Machine-learning estimates for known or invented materials:

ML-HSE06 run on CaLuSn2Bi2Ir6 [Amm2] finished: estimated energy gap = 0.00 eV
ML-HSE06 run on C4H5N2SCl [Cmcm] finished: estimated energy gap = 3.02 eV
ML-HSE06 run on Ca2MnVO6 [P2_1/c] finished: estimated energy gap = 1.48 eV
ML-HSE06 run on K4ThO4 [P-1] finished: estimated energy gap = 3.17 eV
ML-HSE06 run on sodium zinc diphosphate (Na2ZnP2O7) [P-42_1m] finished: estimated energy gap = 6.27 eV
ML-HSE06 run on ordered Sc2Se0.5S2.5 [P3m1] finished: estimated energy gap = 1.48 eV
ML-HSE06 run on Sr2InOsO6 [P21/c] finished: estimated energy gap = 2.46 eV
ML-HSE06 run on Ca3Lu2Nb2Mo3O20 [C2/c] finished: estimated energy gap = 4.47 eV